According to ML-DFT-r2SCAN, calcium nickel ruthenium carbide (Ca₃Ni₄Ru₄C₃) (space group I4/mmm) has a reflectance at 650 nm of 53.8 %.